These calculated values have been blurred a little, so none is exact

formula	space group	case	theory	remark	result
monoclinic HfO2	P21/c	complex of a S_O substitution and Y in place of one Hf atom	approximate HSE06	S_O–Y_Hf(+7) may not be converged; the host may rearrange around S_O–Y_Hf(+5); S_O–Y_Hf(+5) may not be converged; a level of S_O–Y_Hf may be missing	thermodynamic +7/+5 level above the valence band 0.83 eV
monoclinic ZrO2	-	Al on the Zr site next to a N_O substitution	approximate HSE06	the host may rearrange around Al_Zr–N_O(0)	+2/0 charge-state transition energy above the VBM 2.63 eV
α-GaN	-	Si on the Ga sublattice in the first coordination shell of the O_N substitutional defect	approximate HSE06	-	thermodynamic +2/0 level above the valence band 3.14 eV
wurtzite AlN	-	hafnium atom occupying an aluminum site next to a vacancy on the nitrogen site	approximate HSE06	-	transition level above valence band (+3/+2) 0.3 eV
α-Al2O3	-	C on the Al sublattice directly beside Ca on the Al sublattice	approximate HSE06	C_Al–Ca_Al(-4) has rearranged away from the named sites; the host may rearrange around C_Al–Ca_Al(-4); C_Al–Ca_Al(-4) may not be converged	ε(-3/-4) referenced to the valence band edge 7.05 eV
silicon	-	complex of the Si monovacancy and substitutional Sb on the Si site at nearest-neighbour separation	approximate HSE06	-	+1/0 level, VBM-referenced 0.04 eV